These calculated values have been blurred a little, so none is exact.

Note that the approximate DFT-r2SCAN bulk-to-interface segregation energy ΔE_seg (Si0.5Ge0.5 bulk reference) for Bi replacing Ge or Si at the interface between Si0.5Ge0.5 and the Si(111) substrate (1.95 x 10^14 cm^-2) (remark: the alloy is an ordered stand-in) is about 0.02 eV.
The entry for vacancy-assisted diffusion of substitutional vanadium on Pt sites in fcc platinum (remark: In r2SCAN the guest polarises the host, so that the supercell has 14 Bohr magnetons at the lowest form, and 4 at the saddle) records the approximate DFT-r2SCAN vacancy formation energy (E_vf) as about 1.0 eV.
We consider vacancy-assisted diffusion of substitutional Nb on Pt sites in fcc platinum (remark: The lowest form has the vacancy as far from the guest as the definition allows, so they may repel, and be kept together only by the definition), for which the approximate DFT-r2SCAN vacancy–solute binding energy (positive values indicate attraction) is about 0.15 eV.
Result for a K_Sn-Y_Sn pair in α-stannous oxide (P4/nmm, tetragonal), approximate DFT-r2SCAN level, lowest energy found at a separation of 4.94 Å relative to the nearest-neighbor pair (charge state 0): -0.1 eV.
In the case of a Σ17(334) boundary in molybdenum missing its tightly packed atom, the segregation energy normalized by the number of defects from approximate r2SCAN (Ansatz, relaxing) is about -3.50 eV.
For a Sr_La-V_La pair in hexagonal lanthanum(III) oxide (remark: the host may rearrange around Sr_La–v_La(-2)), the approximate DFT-HSE06 metastable E_c − ε(-3/-2) is about 2.8 eV.
Result for K hopping between interstitial positions in rutile germanium oxide (q = +1), approximate DFT-r2SCAN level, upper bound to the energy barrier for migration in three dimensions: 2.05 eV.
With approximate DFT-r2SCAN, the bulk-to-interface segregation energy ΔE_seg (In0.5Ga0.5As bulk reference) for Fe in place of Al, Ga or In at the interface of In0.5Al0.5As on In0.5Ga0.5As(001) (1.44×10¹⁴ per cm²) is -0.05 eV.
